Calculated results with some random noise added

* 3C-carborundum, complex formed by a hydrogen interstitial defect and silicon-site boron: approximate HSE binding energy (positive if they attract) (B_Si(-1) + H_i(+1) → B_Si–H_i(0)) 2.53 eV
* polar orthorhombic hafnium(IV) oxide [Pca2_1, #29], tantalum interstitial migration, q=+2, unpaired electrons: 1: approximate HSE (remark: r2SCAN's barrier changed by +0.33 eV from the smaller supercell to the larger, so it may not be converged in the cell's size) migration barrier (along [0 0 1]) 2.89 eV
* gallium mononitride (GaN), complex formed by nitrogen-site sulfur and gallium-site iron: approximate HSE binding energy (positive if they attract) (Fermi level at the valence band's top) -0.14 eV
* hafnium zirconate (HfZrO4) [Pc, #7], complex formed by oxygen-site nitrogen and oxygen-site carbon, compositionally ordered alloy: approximate HSE (remark: a level of C_O–N_O may be missing) binding energy (positive if they attract) (C_O(+2) + N_O(-1) → C_O–N_O(+1)) 2.37 eV
* indium gallium zinc oxide (InGaZnO4) [P2/m, #10], complex formed by oxygen-site nitrogen and zinc-site lithium, compositionally ordered alloy: approximate HSE (remark: N_O(+4) may not be converged) binding energy (positive if they attract) (Li_Zn(-1) + N_O(+4) → Li_Zn–N_O(+3)) 0.9 eV
* hexagonal La2O3 [P-3m1], Y on La's site next to a vacancy of La: approximate HSE (remark: the host may rearrange around Y_La–v_La(0); the host may rearrange around v_La(0)) binding energy (positive if they attract) (between neutral defects) 0.5 eV
* CuAu-type InGaAs2, complex formed by a gallium monovacancy and indium-site silicon, compositionally ordered alloy: approximate HSE (remark: Si_In–v_Ga(0) may not be converged; Si_In–v_Ga can rearrange into a lower defect) transition level above valence band (0/-1) -0.14 eV
* cuprite red copper oxide [Pn-3m, #224], magnesium interstitial migration, q=+2: approximate r²SCAN (remark: The lowest form's or the saddle's largest moves, in the smaller cell and then in HSE06, add up to over 0.8 Å, so HSE06's value is less sure) migration barrier (in all three dimensions) 0.53 eV
* elemental silicon (Si), aluminum-vacancy complex: approximate HSE binding energy (positive if they attract) (Al_Si(-1) + v_Si(+1) → Al_Si–v_Si(0)) 1.46 eV
* aluminium nitride (AlN), complex formed by an aluminum monovacancy and nitrogen-site oxygen: approximate HSE transition level above valence band (0/-1) 2.02 eV
* metallic silver (Ag), tungsten–vacancy pair moving on the silver sublattice: approximate r²SCAN (remark: The lowest form has the vacancy as far from the guest as the definition allows, so they may repel, and be kept together only by the definition) migration barrier (in all three dimensions) 0.72 eV
* beta-trisilicon tetranitride, complex formed by an oxygen interstitial defect and silicon-site boron: approximate HSE (remark: B_Si–O_i(0) can rearrange into a lower defect; B_Si–O_i can rearrange into a lower defect) binding energy (positive if they attract) (B_Si(0) + O_i(0) → B_Si–O_i(0)) 1.02 eV